Learned estimates of DFT results for real and hypothetical materials (not simulated directly).

PdInF5(100) surface [P21/c]
functional: ML-DFT-r2SCAN
surface energy: 0.48 J/m2